Note: every value here is a machine-learned estimate of the named method's result; none was calculated or measured. Some random noise has been added.

Using ML-predicted r2SCAN, we find that the relaxed work of separation for the W(110)/anti-CdI2-type Nb2C(0001) junction incorporating 1.1e15 atoms/cm² of C (remark: not checked against measurements) is 5.3 J/m2.
Evaluating the pair dissociation energy (energy needed to split the neutral pair into isolated neutral defects) for Ba on the Si sublattice directly beside a single H interstitial in SiGe with ML-predicted HSE06 gives 1.9 eV.
The dopant segregation energy for the Ag_i defect at the boundary between Si(110) and a film of CoSi2 (fluorite type) (remark: an idealized interface), according to ML-predicted r2SCAN, is -1.7 eV.
The entry for a pair of adjacent defects in CdTe comprising the Si_Cd substitutional defect and one O atom in an interstitial position (remark: all defects neutral) records the ML-predicted HSE06 pair binding energy as 3.21 eV.
ML-predicted r2SCAN+rVV10 predicts the relaxed work of separation (impurity left on the energetically preferred surface) for Pd(111)/ZnWO4(010) (wolframite structure) with 8.8 atoms/nm² of O between film and substrate (remark: this method failed a lab check: a work of adhesion's change between two substrates) to be 0.48 J/m2.
Result for Ir(001) bonded to β-gallia-type Al2O3(100) with B impurities at 1.1e15 cm⁻² in between (remark: this method failed a lab check: a work of adhesion's change between two substrates), ML-predicted r2SCAN+rVV10 level, interfacial work of separation: 1.0 J/m².
Applied to the CuAu(101)/Ti-ended aluminium diboride-type TiB2(0001) stack with S at 10.5 atoms per nm² between the layers (remark: not checked against measurements), ML-predicted r2SCAN gives the work of separation (relaxed separated slabs minus the joined interface, per unit area, with the impurity on its preferred side) as 0.3 J/m².
ML-predicted HSE06 | a complex of one B atom in an interstitial position and the Ti_i defect at nearest-neighbour separation in silicon (remark: all defects neutral) | defect-pair binding energy | 1.9 eV
The ML-predicted r2SCAN number for the segregation energy (negative when the best interface site is more stable than a site inside the semiconductor) of Ni at an interstitial site sitting between the Hf5Si3 film and the Ge(001) surface (remark: an idealized interface) is about -1.2 eV.
